Values estimated by a neural network for known or invented materials (not first-principles results).

ML-DFT (r2SCAN) gives Be4SeS3 in P-1 a high-frequency dielectric constant ε∞ (r2SCAN) of 5.10.

ML-DFT (r2SCAN) gives Ge2WO7 in P2_1 a high-frequency dielectric constant ε∞ of 3.70.